crystal	method	remark	electron barrier from the first layer into the second [eV]
interface of Y₀.₅Bi₀.₅InO₃ with calcium hafnate, strained to KNbO₃ (001)	an ML model of a dielectric-dependent hybrid + spin-orbit coupling	this method failed a lab check	1.3
interface of β-(Al₀.₁₂₅Ga₀.₈₇₅)₂O₃ with β-Al₀.₇₅In₀.₅Ga₀.₇₅O₃, strained to β-Al₀.₂₅In₀.₂₅Ga₁.₅O₃ (2̄01)	an ML model of a dielectric-dependent hybrid + spin-orbit coupling	this method failed a lab check	0.1
interface of K₀.₅Ag₀.₅TaO₃ with SrZr₀.₅Sn₀.₅O₃, strained to BaSn₀.₂₅Ti₀.₇₅O₃ (001)	an ML model of a dielectric-dependent hybrid + spin-orbit coupling	this method failed a lab check	2.5
interface of strontium stannate with CaZr₀.₇₅Hf₀.₂₅O₃, strained to Ba₀.₅Sr₀.₅HfO₃ (001)	an ML model of a dielectric-dependent hybrid + spin-orbit coupling	this method failed a lab check	2.3
interface of sodium tantalate with Ca₀.₅Pb₀.₅Hf₀.₂₅Ge₀.₇₅O₃, strained to SrHfO₃ (001)	an ML model of a dielectric-dependent hybrid + spin-orbit coupling	this method failed a lab check	0.2
interface of Ba₀.₅Pb₀.₅HfO₃ with SrHf₀.₇₅Sn₀.₂₅O₃, strained to KNbO₃ (001)	an ML model of a dielectric-dependent hybrid + spin-orbit coupling	this method failed a lab check	1.8
interface of lead metagermanate with Ba₀.₅Sr₀.₅Hf₀.₂₅Ti₀.₇₅O₃, strained to La₀.₅Y₀.₅ScO₃ (001)	an ML model of a dielectric-dependent hybrid + spin-orbit coupling	this method failed a lab check	1.8
interface of K₀.₅Ag₀.₅NbO₃ with AgTa₀.₅Nb₀.₅O₃, strained to SrTiO₃ (001)	an ML model of a dielectric-dependent hybrid + spin-orbit coupling	this method failed a lab check	0.3
Ba0.5Sr0.5Zr0.25Ti0.75O3/K0.5Na0.5Nb0.5Sb0.5O3 on SrTiO3(001)	an ML model of a dielectric-dependent hybrid + spin-orbit coupling	this method failed a lab check	0.8
interface of Sr₀.₅Pb₀.₅Sn₀.₅Ti₀.₅O₃ with barium titanate, strained to BaZr₀.₂₅Ti₀.₇₅O₃ (001)	an ML model of a dielectric-dependent hybrid + spin-orbit coupling	this method failed a lab check	-1.1
interface of β-Al₁.₅In₀.₂₅Ga₀.₂₅O₃ with β-AlIn₀.₅Ga₀.₅O₃, strained to β-Al₀.₇₅Ga₁.₂₅O₃ (001)	an ML model of a dielectric-dependent hybrid + spin-orbit coupling	this method failed a lab check	-0.8
interface of potassium niobate with La₀.₅Y₀.₅Sc₀.₅Lu₀.₅O₃, strained to PbSn₀.₅Ti₀.₅O₃ (001)	an ML model of a dielectric-dependent hybrid + spin-orbit coupling	this method failed a lab check	3.8
interface of K₀.₅Na₀.₅NbO₃ with Sr₀.₅Pb₀.₅HfO₃, strained to LaScO₃ (001)	an ML model of a dielectric-dependent hybrid + spin-orbit coupling	this method failed a lab check	1.9
interface of β-(Al₀.₆₂₅Ga₀.₃₇₅)₂O₃ with β-(Al₀.₂₅Ga₀.₇₅)₂O₃, strained to β-Al₀.₂₅Ga₁.₇₅O₃ (010)	an ML model of a dielectric-dependent hybrid + spin-orbit coupling	this method failed a lab check	-0.8
β-Al1.5In0.5O3/β-Al1.5Ga0.5O3 on β-Al0.75Ga1.25O3(001)	an ML model of a dielectric-dependent hybrid + spin-orbit coupling	this method failed a lab check	0.6
interface of strontium hafnate with potassium tantalate, strained to Ba₀.₅Sr₀.₅TiO₃ (001)	an ML model of a dielectric-dependent hybrid + spin-orbit coupling	this method failed a lab check	-2.4
interface of PbSn₀.₅Ti₀.₅O₃ with lead metastannate, strained to NdGaO₃ (001)	an ML model of a dielectric-dependent hybrid + spin-orbit coupling	this method failed a lab check	-0.2
interface of La₀.₅Bi₀.₅Al₀.₂₅Sc₀.₇₅O₃ with sodium niobate, strained to KTaO₃ (001)	an ML model of a dielectric-dependent hybrid + spin-orbit coupling	this method failed a lab check	-1.2
interface of CaZr₀.₅Hf₀.₅O₃ with Sr₀.₅Pb₀.₅SnO₃, strained to BaSnO₃ (001)	an ML model of a dielectric-dependent hybrid + spin-orbit coupling	this method failed a lab check	-2.3
LaGaO3/PbTiO3 on LaScO3(001)	an ML model of a dielectric-dependent hybrid + spin-orbit coupling	this method failed a lab check	-1.9
β-AlGaO3/β-Al1.5In0.25Ga0.25O3 on β-AlGaO3(010)	an ML model of a dielectric-dependent hybrid + spin-orbit coupling	this method failed a lab check	-0.2
interface of sodium antimonate with Ba₀.₅Pb₀.₅Zr₀.₅Ge₀.₅O₃, strained to Ba₀.₅Pb₀.₅TiO₃ (001)	an ML model of a dielectric-dependent hybrid + spin-orbit coupling	this method failed a lab check	2.6
interface of BaTi₀.₅Ge₀.₅O₃ with Ba₀.₅Ca₀.₅TiO₃, strained to BiScO₃ (001)	an ML model of a dielectric-dependent hybrid + spin-orbit coupling	this method failed a lab check	-0.8
β-Al1.25Ga0.75O3/β-Al1.25In0.5Ga0.25O3 on β-In0.25Ga1.75O3(−201)	an ML model of a dielectric-dependent hybrid + spin-orbit coupling	this method failed a lab check	-0.3